Estimates, from a fitted model

For each compound: ML-estimated band gap [electron volts]; ML-estimated coefficient of thermal expansion [10⁻⁶ K⁻¹]; ML-estimated thermal conductivity [W/(m K)]
Al0.85Ga0.15As0.74Sb0.26 | 1.7, 4.8, 11
CsSb(SeO4)2 | 4.0, 23.5, 1.8
Mn3Nb2O8 | 2.7, 8.3, 2.7
LiAlP2O7 | 8.4, 8.1, 3.8
CsSm0.85Nd0.15GeSe4 | 2.2, 18.4, 0.65
bismuth selenide chloride | 1.5, 20.4, 1.0
Ca3Bi(PO4)3 | 4.1, 10.2, 1.8
K2LiAlP2 | 2.2, 22.5, 2.1
Ni(BiSe2)2 | 0.21, 15.3, 1.0
Mg2GeS2Te2 | 1.8, 11.8, 1.4
BeAs2 | 1.2, 7.5, 22
Cs6Sc3In4BiSe15 | 1.9, 19.4, 0.45
IrSeO | 0.9, 7.5, 8
Te0.98Se0.02 | 0.35, 27.6, 1.5
Mg0.8Te0.2 | 1.2, 21.3, 22
Gd1.05Dy0.95Se3 | 1.4, 12.4, 1.1
K2Si(AuS2)2 | 3.1, 27.5, 0.8
BaNaBi1.25Ga3.75O9 | 3.5, 8.7, 1.6
Mn0.03TePb0.97 | 0.34, 19.8, 1.9
GeSbBiTe4 | 0.26, 19.4, 0.66
CsPbBr0.08Cl2.92 | 3.0, 27.2, 0.42
K5As3 | 0.64, 35.4, 1.0
LaMoClO3 | 1.5, 11.9, 3.0
Hg3PSe4I | 2.2, 22.5, 0.38